Surrogate-model predictions

Compound & Functional & Remark & Work per unit area to separate the interface into two free surfaces [J/m2] \\
\hline
I4$_{1}$/a CaMoO$_{4}$(112)/R$\bar{3}$m TlSbTe$_{2}$(0001) interface & surrogate r2SCAN+rVV10 & - & 0.3 \\
P4/mmm CoPt(100)/C2/c Cu$_{6}$Sn$_{5}$(001) interface & surrogate r2SCAN+rVV10 & - & 3.4 \\
P6$_{4}$22 TaSi$_{2}$(10$\bar{1}$0)/P4/mbm Nb$_{3}$B$_{2}$(100) interface & surrogate r2SCAN+rVV10 & - & 4.9 \\
Fm-3m Pb(111) on P6/mmm SrPd5(0001) & surrogate r2SCAN+rVV10 & - & 2.7 \\
Pm$\bar{3}$m TiTc(100)/C2/m Ni$_{3}$Sn$_{4}$(001) interface & surrogate r2SCAN+rVV10 & - & 3.3 \\
Cmcm CaTi$_{2}$O$_{4}$(001)/Cmcm Nb$_{2}$B$_{3}$(111) interface & surrogate r2SCAN+rVV10 & - & 2.1 \\
Fm-3m Cu(111) on P63/mmc Sc2O2S(0001) & surrogate r2SCAN+rVV10 & this method failed a lab check: work of separation & 0.9 \\
Pm$\bar{3}$m SrTl(100)/R$\bar{3}$m AgScO$_{2}$(01$\bar{1}$2) interface & surrogate r2SCAN+rVV10 & this method failed a lab check: work of separation & 1.5 \\
C2/m TaAs$_{2}$(10$\bar{1}$)/Fm$\bar{3}$m Co(111) interface & surrogate r2SCAN+rVV10 & - & 2.5 \\
P4/mmm CoPt(100)/Pnnm Pd$_{2}$B(010) interface & surrogate r2SCAN+rVV10 & - & 3.8 \\
Pnnm CuSe$_{2}$(010)/P$\bar{3}$m1 CaZn$_{2}$As$_{2}$(0001) interface & surrogate r2SCAN+rVV10 & this method failed a lab check: work of separation & 0.6 \\
Cmcm CrB(111) on Im-3m Na(110) & surrogate r2SCAN+rVV10 & - & 1.5 \\
P6$_{3}$/mmc Zr(10$\bar{1}$1)/Fd$\bar{3}$m Ge(110) interface & surrogate r2SCAN+rVV10 & this method failed a lab check: work of separation & 3.2 \\
P6$_{4}$22 TaSi$_{2}$(0001)/R$\bar{3}$m MgB$_{9}$N(0001) interface & surrogate r2SCAN+rVV10 & this method failed a lab check: work of separation & 3.4 \\
Fd$\bar{3}$m YPt$_{2}$(111)/Fm$\bar{3}$m Rb$_{2}$Se(111) interface & surrogate r2SCAN+rVV10 & this method failed a lab check: work of separation & 1.2 \\
Cmcm BaPd(111)/Pnma Ni$_{2}$Si(001) interface & surrogate r2SCAN+rVV10 & - & 2.3 \\